Approximate values: calculated results with some random noise added.

We consider a pair made of silicon at the aluminum position and germanium at the aluminum position in α-alumina (R-3c), for which the approximate HSE06 metastable E_CBM - E(+2/+1) is about 2.71 eV.
At the approximate HSE06 level, the binding energy (isolated defects minus complex) for Fermi level at the valence band maximum for a pair made of calcium at the gallium position and boron at the gallium position in wurtzite gallium nitride (P63mc) is 0.7 eV.
Question: For Li on Zn's site next to interstitial Li in wurtzite ZnO (P63mc) (remark: Li_Zn probably holds its hole too weakly here), what is the binding energy (isolated defects minus complex) for Li_Zn⁻¹ + Li_i⁺¹ → (Li_Zn–Li_i)⁰ in approximate PBE0? Answer: about 0.70 eV.
For the S-for-Si substitution at plane 1, site 1 (4-fold coordinated by Si) in a-Ti0.33Si0.67-on-Si contact sample 3, the approximate r2SCAN (VASP, relaxed) impurity segregation energy from the bulk is about -0.98 eV.
Approximate r²SCAN puts the binding energy (isolated defects minus complex) for Bi_Si⁺¹ + Si_i⁻¹ → (Bi_Si–Si_i)⁰ for Bi on Si's site next to interstitial Si in diamond cubic Si (Fd-3m) at 0.0 eV.
The valence-band edge of PtSe2 above that of MoSTe for the 2D heterostructure MoSTe/PtSe2 (remark: this method failed a lab check: barrier for holes), according to approximate r2SCAN+rVV10 with HSE06 band edges, is about -1.4 eV.
The table lists the approximate r²SCAN E(impurity at interface) − E(impurity in bulk Si) for the Si0.5Ge0.5/Si(111) interface containing F interstitials (0.65×10¹⁴ atoms/cm²) (remark: the alloy is an ordered stand-in) as 0.0 eV.
What does approximate r²SCAN give for the E(+2/+1) - E_VBM of a pair made of interstitial copper and strontium at the hafnium position in monoclinic hafnium oxide (P21/c)? -0.43 eV.
For diffusion of the Mg_W-V_W complex in bcc tungsten, we find the approximate r²SCAN binding energy of the solute-vacancy pair (positive when bound) to be 0.3 eV.
System: W migration by the interstitial mechanism in InGaZnO4 (P2/m, ordered crystalline, charge +6) (remark: In r2SCAN a form with the displaced host atom further from the guest, or the host further rearranged, lies up to 2.0 eV below the lowest compact form); functional: approximate HSE06; migration energy along [0 1 0]: about 1.63 eV.
Approximate HSE06 puts the binding energy (isolated defects minus complex) for Ge_Zr⁻² + Ta_Zr⁺¹ → (Ge_Zr–Ta_Zr)⁻¹ for a pair made of tantalum at the zirconium position and germanium at the zirconium position in monoclinic zirconia (P21/c) at 0.54 eV.
